compound & space group & functional & remark & spin polarization of the current [%] \\
\hline
ScCu$_{3}$Pt$_{12}$ & P$\bar{3}$m1 & ML-DFT-r2SCAN & - & 3 \\
MnPd4PtP & P4/mmm & ML-DFT-r2SCAN & - & 32 \\
Gd$_{5}$Bi$_{3}$ & P6$_{3}$/mcm & ML-r2SCAN+rVV10 & - & 38 \\
Y$_{2}$Ir$_{3}$Te$_{6}$ & Cmmm & ML-DFT-r2SCAN & - & 11 \\
Ni$_{2}$TaTe & P6$_{3}$/mmc & ML-DFT-r2SCAN & - & 11 \\
ThCr$_{2}$ & Fd$\bar{3}$m & ML-DFT-r2SCAN & - & 2 \\
Sn$_{3}$CrMn$_{8}$ & P1 & ML-DFT-r2SCAN & - & 9 \\
Cu2PTe4 & I-42m & ML-DFT-r2SCAN & - & -2 \\
LiCuCo2F8 & Cmmm & ML-r2SCAN+U & - & 81 \\
CoTaTe$_{4}$ & Pmn2$_{1}$ & ML-r2SCAN+rVV10 & - & 7 \\
MnGa$_{2}$CuAu$_{5}$F$_{2}$ & P2/m & ML-DFT-r2SCAN & - & 18 \\
Ba$_{6}$AlGa$_{2}$Ni$_{5}$Ir & P4mm & ML-DFT-r2SCAN & - & 1 \\
Nd$_{2}$Co$_{3}$Si$_{5}$ & Ibam & ML-DFT-r2SCAN & 4f moments left out & 20 \\
Ta$_{4}$Ru$_{5}$Al & P4/mmm & ML-DFT-r2SCAN & - & 9 \\
Mn3SnPt6 & Fm-3m & ML-DFT-r2SCAN & - & 32 \\
Mn$_{8}$ZnPd$_{6}$PtRh$_{3}$ & P4mm & ML-DFT-r2SCAN & - & 23 \\